Machine-learning estimates, not calculations

bulk 2H-MoS2, sulfur vacancy next to interstitial oxygen by surrogate HSE06 (remark: shallow levels aren't counted) → 0/-1 thermodynamic level below the CBM 0.53 eV
Hf0.5Zr0.5O2 in hafnia's polar orthorhombic form, with Hf and Zr in alternate (001) planes, nearest-neighbor pair of an extra, interstitial Be atom and As on the Zr site by ML-predicted HSE06 (remark: shallow levels aren't counted) → +1/-1 transition level relative to the CBM (downward) 1.39 eV
rhombohedral LaAlO3, nearest-neighbour configuration of substitutional Ca on the La site and the Na_La substitutional defect by estimated HSE06 (remark: shallow levels aren't counted) → transition level below conduction band (-2/-3) 4.52 eV
monoclinic ZrO2, Be_Zr-Ti_Zr complex by surrogate HSE06 (remark: shallow levels aren't counted) → charge transition level (+2/+1) below the conduction band minimum 4.82 eV
2H-WSe2, 1NN complex of substitutional Ti on the W site with one O atom in place of a host Se atom by ML-estimated HSE06 (remark: shallow levels aren't counted) → ε(0/-1) measured down from the conduction band edge 1.27 eV
β-Si3N4 [P63/m], Sn on Si's site next to Sn on Si's site by ML-predicted HSE06 (remark: shallow levels aren't counted) → -2/-4 level below the conduction band minimum 0.8 eV
fluorite CaF2, Ga substituting for Ca in the first coordination shell of the O interstitial by ML-estimated HSE06 (remark: shallow levels aren't counted) → +2/+1 thermodynamic level below the CBM 8.43 eV
α-GaN, Mg_Ga-Na_Ga pair by ML-predicted HSE06 (remark: shallow levels aren't counted) → transition level below conduction band (-2/-3) 1.3 eV
zinc-blende GaP [F-43m], one Cl atom in an interstitial position adjacent to the Li-on-Ga substitution by estimated HSE06 (remark: shallow levels aren't counted) → ε(-2/-3) measured down from the conduction band edge 0.19 eV
Si-I, Pd_Si-Te_Si complex by surrogate HSE06 (remark: shallow levels aren't counted) → +1/0 level below the conduction band minimum 0.45 eV
4H-SiC [P63mc], B on C's site next to interstitial vanadium (V, which isn't a vacancy) by estimated hybrid DFT (HSE06) (remark: shallow levels aren't counted) → transition level ε(-1/0) measured down from the CBM 0.07 eV
h-BN, B on N's site next to Y on B's site by surrogate HSE06 (remark: shallow levels aren't counted) → +3/+2 thermodynamic level below the CBM 5.05 eV
germanium, Ga_Ge-Fe_i pair by estimated HSE06 (remark: shallow levels aren't counted) → E_C − ε(+1/0) 0.69 eV
rutile SnO2, Ca on Sn's site next to Te on O's site by ML-predicted HSE06 (remark: shallow levels aren't counted) → depth of the 0/-1 level below the CBM 0.68 eV
monoclinic HfO₂ [#14], complex of an iron interstitial and a vanadium interstitial by surrogate HSE06 hybrid DFT (remark: shallow levels aren't counted) → transition level below conduction band (+5/+4) 3.89 eV
A-La2O3, complex of a Si atom occupying a La site and a K interstitial by surrogate HSE06 (remark: shallow levels aren't counted) → distance of the +2/0 level below the conduction band 0.77 eV
zinc-blende ZnS [F-43m], nearest-neighbor pair of a F_i interstitial and Fe in place of one Zn atom by ML-HSE06 (remark: shallow levels aren't counted) → charge transition level (0/-1) below the conduction band minimum 2.26 eV
cubic boron arsenide, vanadium in an interstitial position paired with Cu incorporated on the B sublattice by ML-estimated HSE06 (remark: shallow levels aren't counted) → E_CBM - E(0/+1) 1.71 eV
zinc-blende SiGe, nearest-neighbor pair of a missing Ge atom and Al on the Ge site, an ordered alloy by ML-estimated HSE06 (remark: shallow levels aren't counted) → transition level below conduction band (-1/-2) 0.31 eV
C [Fd-3m], one N atom in place of a host C atom and substitutional Pd on the C site side by side by surrogate HSE06 (remark: shallow levels aren't counted) → transition level below conduction band (+1/0) 3.67 eV
beta-Ga2O3, Na atom at an interstitial site beside Ti replacing a Ga atom by ML-HSE06 (remark: shallow levels aren't counted) → charge transition level (+2/+1) below the conduction band minimum 1.05 eV
bulk 2H-WS2, Sc_W-Ta_W pair by ML-predicted HSE06 (remark: shallow levels aren't counted) → E_C − ε(-2/-3) 0.4 eV
wurtzite ZnO, As atom occupying an O site paired with substitutional K on the Zn sublattice by ML-HSE06 (remark: shallow levels aren't counted) → ε(+1/0) measured down from the conduction band edge 1.41 eV
bixbyite Y2O3, K_Y substitutional defect and Y at an interstitial site side by side by estimated HSE06 (remark: shallow levels aren't counted) → transition level below conduction band (0/-1) 0.55 eV